ML estimates for real and hypothetical materials.

ML-r²SCAN+rVV10 predicts that MgTe (11-20) on InGaN2 (010) [wurtzite (10-10)] (remark: this method failed a lab check) has a work per unit area to separate the interface into two free surfaces of 1.25 J/m^2.
ML-r²SCAN+rVV10 predicts that TaSb2 (20-1) on tetragonal GeO2 (110), fit 2 (remark: this method failed a lab check) has a work per unit area to separate the interface into two free surfaces of 0.78 J/m^2.
ML-r²SCAN+rVV10 predicts that In (001) on PtSn (10-10) (remark: this method failed a lab check) has a work per unit area to separate the interface into two free surfaces of 1.46 J/m^2.
ML-r²SCAN+rVV10 predicts that Fm-3m Rb2TeCl6(110) on Pm-3m SrTiO3(110), fit 2 (remark: this method failed a lab check) has a work per unit area to separate the interface into two free surfaces of 0.53 J/m^2.
ML-r²SCAN+rVV10 gives Sr2Ta2O7 (010) on cubic GeTe (100) (remark: this method failed a lab check) a work per unit area to separate the interface into two free surfaces of 0.40 J/m^2.
ML-r²SCAN+rVV10 predicts that CaHBr (001) on trigonal SiO2 (10-11), fit 3 (remark: this method failed a lab check) has a work per unit area to separate the interface into two free surfaces of 0.82 J/m^2.
ML-r²SCAN+rVV10 predicts that P-4m2 InGaAs2(100) [zincblende (110)] on P-3m1 Li2CeP2(0001) (remark: this method failed a lab check) has a work per unit area to separate the interface into two free surfaces of 0.70 J/m^2.
ML-r²SCAN+rVV10 gives rock-salt NbN (100) on t-HfO2 (100) (remark: this method failed a lab check) a work per unit area to separate the interface into two free surfaces of 1.70 J/m^2.
ML-r²SCAN+rVV10 gives ZnCl2 (010) on Si (100), fit 2 (remark: this method failed a lab check) a work per unit area to separate the interface into two free surfaces of 1.04 J/m^2.
ML-r²SCAN+rVV10 gives R-3m KLaO2(10-14) on R-3m MgB9N(0001) (remark: this method failed a lab check) a work per unit area to separate the interface into two free surfaces of 1.30 J/m^2.
ML-r²SCAN+rVV10 gives Pm-3m CsAu(110) on P3121 GeO2(10-11) (remark: this method failed a lab check) a work per unit area to separate the interface into two free surfaces of 1.26 J/m^2.
ML-r²SCAN+rVV10 predicts that P42/mnm MgF2(110) on Fd-3m LaPt2(111) (remark: this method failed a lab check) has a work per unit area to separate the interface into two free surfaces of 1.15 J/m^2.
ML-r²SCAN+rVV10 gives AlGa3N4 (010) [wurtzite (11-20)] on PrScO3 (100), fit 2 (remark: this method failed a lab check) a work per unit area to separate the interface into two free surfaces of 2.29 J/m^2.
ML-r²SCAN+rVV10 predicts that BaMg2P2 (10-11) on YAlO3 (100), fit 2 (remark: this method failed a lab check) has a work per unit area to separate the interface into two free surfaces of 0.97 J/m^2.
ML-r²SCAN+rVV10 gives Mg2SiO4 (101) on t-HfO2 (001) (remark: this method failed a lab check) a work per unit area to separate the interface into two free surfaces of 1.57 J/m^2.
ML-r²SCAN+rVV10 predicts that NdB3O6 (10-1) on WSe2 (0001), fit 2 (remark: this method failed a lab check) has a work per unit area to separate the interface into two free surfaces of 0.35 J/m^2.